Q: What does ML-r2SCAN meta-GGA give for amorphous SiO2/HfO2 with an oxide layer of 50% V and 50% P (remark: a learned potential made the glass; this method failed a lab check; the HfO2 is largely crystalline)?
A: The ΔVth is -0.370 V.

Task: estimate the ML-r2SCAN+rVV10 result for non-crystalline (ZnO)0.542(WO3)0.328(Al2O3)0.13 (remark: a learned potential made the glass).
Answer: Young's modulus E 68 GPa

Task: estimate the ML-r2SCAN meta-GGA result for Cs2Na2MoSe5 (Cm).
Answer: electronic contribution to the dielectric constant from r2SCAN 5.20

Q: What does ML-r2SCAN+rVV10 give for a (100) slab of intermetallic V2Au3 (No. 139)?
A: The surface energy is 1.82 J/m^2.

Q: What does ML-r2SCAN meta-GGA give for the neutral point defect V_N in SiC4N4H10 (No. 4) (nitrogen-rich environment)?
A: The formation energy E_f is 2.52 eV.

Q: What does ML-r2SCAN meta-GGA give for intermetallic ZnPt2Au (No. 139)?
A: The shear modulus G is 55 GPa.

Q: What does ML-HSE06 hybrid DFT give for Pd on Te's site in RuSbTe (P21/c) (remark: further charges may be stable)?
A: The trap level Et − Ev (0/−1) is 0.43 eV.

Task: estimate the ML-r2SCAN meta-GGA result for a (01-12) slab of indium carbide (In17C4) (No. 166).
Answer: work function 3.97 eV